Estimates, from a fitted model

For each compound: ML-estimated band gap [eV]; ML-estimated room-temperature thermal conductivity [W m⁻¹ K⁻¹]; ML-estimated heat of formation [eV per atom]; ML-estimated low-frequency dielectric constant
In₁.₇₅Cu₀.₂₅Se₂.₈, 1.2, 1.94, -0.60, 11.7
Fe₃Se₉W₂O₉, 1.6, 1.92, -0.98, 12.0
Bi₁.₉As₀.₁Se₃, 0.52, 0.76, -0.28, 98
Al₀.₈B₀.₂N, 5.9, 12.6, -1.50, 9.7
Y2VNiO6, 1.2, 2.62, -3.00, 17.6
Bi8O7Se5, 0.9, 1.07, -0.91, 192
KTa₃Ru₂O₁₂, 1.7, 2.89, -2.37, 33.4
CdBeSe₂, 2.9, 3.20, -0.78, 9.3